Surrogate-model predictions

Q: What does ML-estimated r²SCAN+rVV10 give for a rhombohedral RbYS2(11-20)/trigonal La2O3(01-11) stack?
A: The work of separation is 0.94 J/m².

Q: What does ML-estimated r²SCAN+rVV10 give for a tetragonal Ta5Ge3(101)/ferroelectric orthorhombic HfO2(210) stack (remark: this method failed a lab check: work of separation)?
A: The work of separation is 2.05 J/m².

Q: What does ML-estimated r²SCAN+rVV10 give for P213 CoSi(100) on Fm-3m CsH(100) (remark: this method failed a lab check: work of separation)?
A: The work of separation is 1.45 J/m².

Q: What does ML-estimated r²SCAN+rVV10 give for a trigonal MgBe2N2(0001)/antifluorite K2Te(111) stack?
A: The work of separation is 0.29 J/m².

Task: estimate the ML-estimated r²SCAN+rVV10 result for a tetragonal NbPd3(101)/tetragonal CuGaTe2(110) stack (remark: this method failed a lab check: work of separation).
Answer: work of separation 2.47 J/m²

Task: estimate the ML-estimated r²SCAN+rVV10 result for a fcc Ag(100)/trigonal Ti2O(0001) stack.
Answer: work of separation 3.19 J/m²

Q: What does ML-estimated r²SCAN+rVV10 give for an orthorhombic CaSc2O4(001)/SiC(100) [F-43m] stack?
A: The work of separation is 2.06 J/m².

Task: estimate the ML-estimated r²SCAN+rVV10 result for a hexagonal PtSn(10-11)/hexagonal WC(10-10) stack.
Answer: work of separation 2.8 J/m²

Q: What does ML-estimated r²SCAN+rVV10 give for an orthorhombic CaAg(010)/hexagonal Ti2AlC(0001) stack?
A: The work of separation is 2.07 J/m².

Task: estimate the ML-estimated r²SCAN+rVV10 result for a monoclinic NdS2(100)/orthorhombic Sc2Te3(001) stack.
Answer: work of separation 0.73 J/m²

Task: estimate the ML-estimated r²SCAN+rVV10 result for a CsCl-type TmTl(111)/fcc Ni(110) stack.
Answer: work of separation 3.37 J/m²

Q: What does ML-estimated r²SCAN+rVV10 give for an orthorhombic BaI2(100)/monoclinic Mg3P2O8(011) stack?
A: The work of separation is 0.6 J/m².

Q: What does ML-estimated r²SCAN+rVV10 give for an orthorhombic AlInN2(100) [wurtzite (11-20)]/hexagonal InGaO3(0001) stack?
A: The work of separation is 3.02 J/m².

Task: estimate the ML-estimated r²SCAN+rVV10 result for Fm-3m HfN(100) on I4/mmm Na2HgO2(110) (remark: this method failed a lab check: work of separation).
Answer: work of separation 3.34 J/m²

Q: What does ML-estimated r²SCAN+rVV10 give for a hexagonal C(0001)/hexagonal TaSi2(10-10) stack?
A: The work of separation is 0.9 J/m².

Q: What does ML-estimated r²SCAN+rVV10 give for a cubic Cu3Au(100)/hexagonal Sr(0001) stack?
A: The work of separation is 2.21 J/m².

Q: What does ML-estimated r²SCAN+rVV10 give for Fm-3m Ag(100) on F-43m BN(100) (remark: this method failed a lab check: work of separation)?
A: The work of separation is 1.12 J/m².

Task: estimate the ML-estimated r²SCAN+rVV10 result for a cubic Ca(100)/C15 YPt2(110) stack.
Answer: work of separation 2.84 J/m²

Task: estimate the ML-estimated r²SCAN+rVV10 result for a hexagonal TaS2(0001)/tetragonal AlGaAs2(100) [zincblende (110)] stack (remark: this method failed a lab check: work of separation).
Answer: work of separation 0.44 J/m²

Q: What does ML-estimated r²SCAN+rVV10 give for a cubic Ca(100)/cubic LaSe(100) stack?
A: The work of separation is 0.73 J/m².

Task: estimate the ML-estimated r²SCAN+rVV10 result for a rhombohedral Sb(01-15)/fcc Ag(100) stack.
Answer: work of separation 1.12 J/m²

Task: estimate the ML-estimated r²SCAN+rVV10 result for I-42m Ag2BaGeS4(001) on P2/c MgWO4(010).
Answer: work of separation 0.5 J/m²

Q: What does ML-estimated r²SCAN+rVV10 give for a fcc Th(111)/rhombohedral KLaO2(0001) stack (remark: this method failed a lab check: work of separation)?
A: The work of separation is 0.28 J/m².

Task: estimate the ML-estimated r²SCAN+rVV10 result for a hexagonal CrSb(10-10)/delafossite PtCoO2(01-12) stack.
Answer: work of separation 2.1 J/m²